* Ga$_{2}$ZnS$_{4}$ (I-4, no. 82), Zn-site Li (Li$_{\mathrm{Zn}}$): ML-r2SCAN with HSE06 band edges (remark: further charges may be stable) charge-state transition level (0/1+) referenced to the VBM 0.29 eV
* Ca$_{4}$TeS$_{3}$ (P2$_{1}$/m, no. 11), Te-site F (F$_{\mathrm{Te}}$): ML-HSE (remark: further charges may be stable) charge-state transition level (0/1+) referenced to the VBM 2.28 eV
* Na8Te3O (P3121), interstitial Na: ML-HSE (remark: further charges may be stable) charge-state transition level (0/1+) referenced to the VBM 2.64 eV
* VBa$_{2}$N$_{3}$ (Cmce, no. 64), N-site P (P$_{\mathrm{N}}$): ML-r2SCAN with HSE06 band edges (remark: further charges may be stable) charge-state transition level (0/1+) referenced to the VBM 0.46 eV
* Ga$_{6}$Ni$_{5}$O$_{14}$ (Cmc2$_{1}$, no. 36), native O interstitial (O$_{\mathrm{i}}$): ML-r2SCAN with HSE06 band edges (remark: further charges may be stable) charge-state transition level (0/1+) referenced to the VBM 0.95 eV
* ZnS (P3m1, no. 156), Zn-site Al (Al$_{\mathrm{Zn}}$): ML-r2SCAN with HSE06 band edges (remark: further charges may be stable) charge-state transition level (0/1+) referenced to the VBM 3.38 eV
* CdCu$_{2}$GeTeSe$_{3}$ (Cm, no. 8), Cu-site Cr (Cr$_{\mathrm{Cu}}$): ML-r2SCAN+rVV10 with HSE06 band edges (remark: further charges may be stable) charge-state transition level (0/1+) referenced to the VBM 0.54 eV
* InLaTe$_{2}$ (R3m, no. 160), Te vacancy defect (Vac$_{\mathrm{Te}}$): ML-r2SCAN+rVV10 with HSE06 band edges (remark: further charges may be stable) charge-state transition level (0/1+) referenced to the VBM 0.32 eV